ML-r2SCAN+rVV10 gives Th9O10Te8 [I4/mmm] a shear modulus of 46 GPa.
ML-DFT-HSE06 gives a (10-10)-oriented Hf2N2Te surface [P-3m1] (from the bulk band edges) a VBM depth below vacuum of 4.9 eV.
ML-r2SCAN+rVV10 predicts that C14H16MgN10O8 [P-1] has a m_e* of 9 m_0.
ML-r2SCAN+rVV10 with HSE06 band edges gives a Ni-for-Ga substitution in strontium gallium aluminum selenide (Sr2GaAlSe5) [Cmc2_1] (in the growth regime where the defect forms most readily) (remark: further charges may be stable) an energy of defect formation with the Fermi level at the gap centre of 0.3 eV.
ML-DFT-r2SCAN gives iron silicide (Fe3Si2) [P4/mbm] a predicted bandgap of 0.0 eV.
ML-DFT-r2SCAN predicts that SrTiZr2N4 [R3m] has a bulk elastic modulus of 206 GPa.
ML-DFT-r2SCAN predicts that lanthanum palladium platinum oxide (La2PdPtO6) [C2/m] has an ε(0) of 17.
ML-r2SCAN on a learned potential's paths predicts that N diffusion via vacancies in yttrium titanium nitride (YTiN2) [P1] (path: the easiest) has a migration barrier E_m of 2.6 eV.
ML-r2SCAN+rVV10 with HSE06 band edges predicts that rhodium ditelluride/1L MoSSe (Se side down) (remark: this method failed a lab check) has a Φ_Bn of 1.2 eV.
ML-HSE06 on a learned potential's paths predicts that Ca diffusion via vacancies in CaGeOSe2 [P2_12_12_1] (ion charge: 2, path: the easiest) has a migration barrier E_m of 0.8 eV.
ML-r2SCAN+rVV10 with HSE06 band edges predicts that the Ba3W2O9(11-23) (R-3c)/hafnium diselenide (0001) (P-3m1) interface, coincidence cell 2 has a hole barrier from Ba3W2O9 into HfSe2 of -1.6 eV.
ML-DFT-r2SCAN predicts that strontium platinum silver nitride (Sr2PtAgN) [P4/mmm] has an E_form of -0.6 eV atom⁻¹.
ML-r2SCAN+rVV10 with HSE06 band edges predicts that copper(111) (Fm-3m)/HgCdO2(010) (C2/m), coincidence cell 3 (remark: this method failed a lab check) has a Φ_Bn of 0.1 eV.
ML-DFT-r2SCAN predicts that amorphous Hf0.64Zr0.36O0.819N0.787 (remark: a learned potential made the glass) has a static relative permittivity ε_r of 27.
ML-DFT-HSE06 gives potassium lithium plutonium fluoride (K9Li3Pu4F24) [F-43m] a predicted bandgap of 2.5 eV.
ML-r2SCAN+U gives calcium aluminum oxide (CaAl2O4) [P4_122] a shear modulus of 98 GPa.
ML-r2SCAN with HSE06's shift predicts that amorphous Ge30Sb7Te63 (remark: a learned potential made the glass; this method failed a lab check) has a predicted Tauc optical gap of 0.5 eV.
ML-DFT-r2SCAN gives Ca2AgCuO4 [Fm-3m] a shear modulus of 54 GPa.
ML-DFT-r2SCAN predicts that Ca3Sc12In5Si3Te16 [P4mm] has a shear modulus of 33 GPa.
ML-DFT-r2SCAN predicts that intermetallic Mn3V2CdSn8 [P4_2/mcm] has a predicted bandgap of 0.0 eV.
ML-r2SCAN+rVV10 gives Mn3Sn12BSeO15 [P1] a hole effective mass of 2.4 m_0.
ML-DFT-r2SCAN predicts that a (001)-oriented Th2ScAl4CoSi5 surface [I4mm] has a work function Φ of 3.9 eV.
ML-r2SCANh gives barium aluminum carbide (BaAl2C2) [P-3m1] an E_form of -0.1 eV atom⁻¹.
ML-DFT-r2SCAN predicts that Sr3(PO4)2 [R-3m] has a hole effective mass of 3 m_0.
ML-DFT-r2SCAN predicts that cesium platinum sulfide (CsPt2S3) [R-3m] has an average lattice thermal conductivity κ_L at 300 K without isotope scattering (Boltzmann transport equation, r2SCAN) of 3.0 W/m·K.
ML-PBE0 gives Ca4ZrTi3Ge4O20 [P-1] an ε(0) of 27.
ML-r2SCAN+rVV10 predicts that amorphous (Al2O3)0.324(TiO2)0.378(SiO2)0.27(La2O3)0.027 (remark: a learned potential made the glass) has a density of 3.3 g/cm^3.
ML-DFT-r2SCAN predicts that a (101)-oriented Sc2SeSF2 surface [Pm] (from the bulk band edges) has a VBM depth below vacuum of 6.3 eV.
ML-DFT-r2SCAN predicts that a (31-42)-oriented PdTiFeIr3GaAl surface [R3m] has a surface formation energy of 2.1 J/m2.
ML-DFT-r2SCAN gives amorphous Ge0.74Ti0.26O1.286N0.476 (remark: a learned potential made the glass) a form. energy of -1.9 eV atom⁻¹.
ML-DFT-r2SCAN gives Ta2V3B6 [Cmmm] an intraband plasma frequency of 4.3 eV.
ML-DFT-r2SCAN gives ScP2 [P21/c] a predicted bandgap of 0.1 eV.